Rough figures, taken from calculations and perturbed at random.

With the approximate r2SCAN functional, the monovacancy formation energy for vacancy-assisted diffusion of substitutional indium on silver sites in fcc Ag (Fm-3m) works out to about 0.56 eV.
The predicted energy of segregation per defect for W Σ7(123) GB + H_i (site 2), using approximate HSE06 (VASP, on a learned potential's structure, mesh ang: 19), is -0.7 eV.
Here the barrier to migration along the (0 0 1) plane for interstitial lithium diffusion in hexagonal BN (P63/mmc, +1 charge state) is given by approximate HSE06 as 0.52 eV.
The approximate r2SCAN number for the highest transition-state energy among solute hops of vacancy-assisted diffusion of substitutional manganese on titanium sites in rock-salt TiC (Fm-3m) (remark: The search reached its limit of time before it had tried every likely hop, so a lower path is likelier than usual; The C atoms round a vacancy of Ti can bond to each other in many ways, of which a search meets only some) is 5.2 eV.
Based on approximate r2SCAN, the free energy of grain boundary segregation for P in Mo at 600 K is estimated at about -2.06 eV.
In the case of a pair made of strontium on the hafnium site and strontium on the hafnium site in monoclinic HfO2 (remark: the host may rearrange around Sr_Hf–Sr_Hf(-2)), the metastable double acceptor level (-/2-) below E_c from approximate HSE06 is about 4.4 eV.
If you need the energy of segregation from the germanium interior to the interface for Te in place of Ge or Si at the interface of Ge on Si0.25Ge0.75(001) (1.59×10¹⁴ per cm²) (remark: the alloy is an ordered stand-in), approximate HSE06 gives -0.1 eV.
The approximate r2SCAN functional places the work of adhesion W_ad for rigid separation for Ta3Al on amorphous SiO2 (remark: a learned potential made the glass) at 1.5 J m-2.
For a system consisting of a pair made of the strontium vacancy and fluorine on the oxygen site in tetragonal SrTiO3 (remark: sensitive to the host's soft mode; the perfect host can distort, which the reference lacks; the host may rearrange around F_O–v_Sr(+2); a lower state of F_O–v_Sr(+2) may be missing), the approximate HSE06 metastable double donor level (2+/+) below E_c is about 2.8 eV.
Approximate r2SCAN work of adhesion W_ad for rigid separation for AlTi on amorphous Al2O3 (remark: a learned potential made the glass): 1.88 J m-2.
Within approximate HSE06, the binding energy E_b for neutral defects (isolated defects minus complex) for a pair made of interstitial hydrogen and zirconium on the lanthanum site in hexagonal La2O3 (P-3m1) (remark: a level of Zr_La(0) may be missing) comes to about 3.31 eV.
The approximate r2SCAN+rVV10 result for the work of adhesion W_adh for rigid separation of a TaSe2 contact to ML InSe is 0.21 J m-2.
Next is a (11-23) GB in Ru (configuration 2) with the two Ru atoms at the expanded and compressed sites removed, where approximate r2SCAN (Ansatz, on a learned potential's structure, mesh ang: 45) puts the energy of segregation per defect at -1.8 eV.
In this work, the barrier to migration along the (0 0 1) plane for vacancy-assisted diffusion of substitutional gallium on beryllium sites in wurtzite BeO (P63mc, -1 charge state) at the approximate r2SCAN level is 1.27 eV.
Approximate r2SCAN | the Ge/Si(001) heterojunction with Cl incorporated interstitially at the interface (0.84×10¹⁴/cm²) (remark: another sort of site lies lower) | energy of segregation from the germanium interior to the interface | -0.20 eV
The VBM of TiNBr relative to WSi2N4 that approximate r2SCAN+rVV10 with HSE06 band edges assigns to monolayer WSi2N4 stacked on monolayer TiNBr (remark: unreliable, as it has next to no gap; this method failed a lab check: barrier for holes) is about -0.8 eV.
With exchange and correlation described by approximate HSE06, the substitutional impurity energy on the arsenic site in the bulk region of In0.5Ga0.5As, referenced to the principal interface site for the In0.5Al0.5As/In0.5Ga0.5As(001) heterostructure with an interfacial As atom replaced by Se (1.44×10¹⁴/cm²) is -0.1 eV.
For La on Hf's site next to Mg on Hf's site in HfZrO4 (Pc, an ordered alloy) (remark: the host may rearrange around La_Hf–Mg_Hf(+2); the host may rearrange around La_Hf(+1); the host may rearrange around Mg_Hf(+1); a lower state of Mg_Hf(+1) may be missing), the binding energy E_b for La_Hf (q = +1) + Mg_Hf (q = +1) ⇌ (La_Hf-Mg_Hf) (q = +2) (isolated defects minus complex) at the approximate r2SCAN level of theory is about 1.28 eV.
